Estimates, from a fitted model

For each compound: ML-estimated band gap [electronvolts]; ML-estimated bulk modulus [GPa]
NaH₈P₄I₂N₉ is 4.5, 19.7
Ba2YGa0.92Al0.08Te5 is 1.1, 32.5
Na₀.₈K₀.₂In₃Se₅ is 2.1, 25.4
ZnTa₂SeO₇ is 3.7, 105
Ti3Pd6MoSe20 is 0.8, 31.2
NaB(CO)₄ (space group P-43m) is 4.0, 29.0
KNd3SiS7 is 2.9, 56
Ag₀.₉₃Pb₀.₀₇Se is 0.68, 49.6